Estimates, from a fitted model

# ML-estimated melting point [kelvin]; ML-estimated highest phonon frequency [cm⁻¹]; ML-estimated formation enthalpy [eV/atom]; ML-estimated average volume per atom [Å³]
TbBrO | 1652, 490, -3.27, 20.0
BaLi2CrV2O8 | 1544, 910, -2.64, 12.23
AlCa3CsBr6Cl4 | 873, 400, -2.29, 31.9
Cs0.92Tl0.84In0.08Cl3 (cesium thallium indium chloride) | 661, 300, -1.53, 33.0
Ti6Si5 (titanium silicide) | 2206, 480, -0.82, 15.02
RuYRbI3Br4 | 745, 260, -1.29, 36.4
SnY2 | 2171, 190, -0.73, 28.2
SrBH5 | 991, 2500, -0.45, 10.52
La-Co compound LaCo3 | 1312, 270, -0.10, 16.00
KScSe2 (potassium scandium selenide) | 1592, 270, -1.84, 25.8
Sr3Er2O6 | 2267, 600, -3.47, 15.91
Pd3Pb2S2 | 1014, 310, -0.43, 20.2
CaN (calcium nitride) | 1451, 1100, -0.83, 17.34
chlorine(V) fluoride | 163, 880, -0.71, 14.99
Ir0.2Cr0.8O2 (iridium chromium oxide) | 1714, 780, -1.81, 9.83
KBr0.9I0.1 | 970, 130, -2.00, 36.9